Output of a DFT surrogate for known or invented materials

ML-r2SCAN on a learned potential's paths run on tetragonal Ca₆RhMg₂ [P4₂/mnm], calcium vacancy diffusion, path: the easiest finished: migration barrier = 0.37 eV
ML-r2SCAN on a learned potential's paths run on monoclinic Ca₇SnNb₁₆O₃₂ [Cm], oxygen vacancy diffusion, ion charge: -2, path: the easiest finished: migration barrier = 1.25 eV
ML-r2SCAN on a learned potential's paths run on rhombohedral calcium hafnate [R3c], Caᵢ diffusion, ion charge: 2, path: the easiest finished: migration barrier = 1.47 eV
ML-HSE06 on a learned potential's paths run on Ba3Ti2O7 [I4/mmm], Ba migration by the interstitial mechanism, charge: 2, path: the easiest finished: migration barrier = 0.90 eV